formula; space group; system; theory; remark; result
ScTi2V2Ga2; Imm2; (130) surface; ML-RPBE; -; ΔE_OH* (RPBE) -2.2 eV
tetragonal CsGeSb; P-4m2, No. 115; (1 0 0) slab; ML-DFT (r2SCAN); -; surface formation energy 0.2 J/m2
monoclinic Cs7Ni4F15; P2_1/c, No. 14; -; ML-hybrid DFT (HSE06); -; estimated energy gap 6.1 eV
tetragonal ScMgRh5P2; P4/mmm, No. 123; -; ML-DFT (r2SCAN); -; estimated energy gap 0.0 eV
Cu(111) bonded to α-cristobalite-structured SiO2(001); -; -; ML-r2SCAN+rVV10 with HSE06 band edges; -; n-type barrier height 3.4 eV
monoclinic Ca2AgGa6; C2/m, No. 12; -; ML-DFT (r2SCAN); -; estimated energy gap 0.0 eV
film of NbNi3 on AlN(0001); -; -; ML-r2SCAN with HSE06 band edges; this method failed a lab check; n-type barrier height 2.9 eV
amorphous (TeO2)0.913(P2O5)0.087; -; -; ML-r2SCAN+rVV10; a learned potential made the glass; volumetric mass density 5.2 g cm⁻³